The numbers that follow are not calculations or measurements: all are machine-learned estimates of what the specified method would give. Some random noise has been added.

In estimated HSE06, the neutral complex binding energy associated with Y at a site normally held by C and substitutional W on the C site side by side in C (Fd-3m) is 3.0 eV.
The estimated HSE06 data give the pair binding strength (energy by which the neutral pair lies below its separate neutral constituents) for a defect pair in monolayer WS2 with an adsorbed Mn atom next to an added Hf atom on top of the layer as 3.2 eV.
Turning to the nearest-neighbour pair of Bi occupying one C site and the Zn_Si substitutional defect in SiC (P63mc), the estimated HSE06 binding energy (drop in energy from two distant neutral defects to one neutral pair) amounts to 4.1 eV.
For a complex of an extra Co atom between lattice sites and an interstitial Sc atom at nearest-neighbour separation in 4H-SiC, the binding energy (cost of moving the two defects far apart, all species neutral) at the estimated HSE06 level of theory is 1.41 eV.
This section concerns the S adatom directly beside one Sb atom in place of a host S atom in monolayer MoS2 (remark: all defects neutral), whose pairwise binding energy in estimated HSE06 is 0.9 eV.
Within the estimated HSE06 approximation, the association energy (energy released on pairing, with all species neutral) for monolayer MoTe2 containing the H-on-Mo substitution and Co substituting for Te as nearest neighbours takes the value 2.04 eV.
At the estimated HSE06 level, the defect-defect binding energy for substitutional Co on the Be site paired with Y occupying one Be site at nearest-neighbour distance in wurtzite BeO (remark: all defects neutral) is 1.2 eV.
Entry for the first-neighbour pair formed by a single Mo interstitial and the Sr-on-Ce substitution in fluorite CeO2 (remark: all defects neutral): estimated HSE06 binding energy = 3.1 eV.
The estimated HSE06 functional places the neutral-pair binding energy for the Co interstitial directly beside one Sb atom in place of a host S atom in WS2 (P63/mmc) at about 0.8 eV.
In estimated HSE06, the neutral-state binding energy associated with a single Au atom replacing Zn next to a single Fe interstitial in ZnO is 3.4 eV.
Here the pair binding energy (neutral charge states, negative if unbound) for bixbyite Sc2O3 with an extra Hf atom between lattice sites sitting right next to the Al_i defect is given by estimated HSE06 as about -0.3 eV.
Going by estimated HSE06, the defect-defect binding energy for bulk 2H-MoS2 containing the C interstitial and a single Sc atom replacing Mo as nearest neighbours (remark: all defects neutral) should be 0.77 eV.
System: the nearest-neighbour configuration of the B_i defect and H occupying one O site in GeO2 (P42/mnm); functional: estimated HSE06; neutral-state binding energy: 0.4 eV.
Using estimated HSE06, we find that the defect-pair binding energy (all species neutral, positive for attraction) for a defect pair in bixbyite Sc2O3 with the Cr_Sc substitutional defect next to an interstitial N atom is 2.3 eV.
